Q: What does ML-r2SCAN+rVV10 give for amorphous Al–Si–Zr–B–O–N (13.8 at.% Al, 10.1 at.% Si, 9.2 at.% Zr, 8.8 at.% B, 29 at.% O and 29 at.% N) (remark: a learned potential made the glass)?
A: The mean bond length is 1.854 Å.

Task: estimate the ML-r²SCAN result for Sn3Re2Ga (P4/mmm, tetragonal).
Answer: Young's modulus 173 GPa

Task: estimate the ML-r2SCAN+rVV10 result for Ag2GeTe3 (Pm, monoclinic).
Answer: interband ε2 (1 eV) 8.3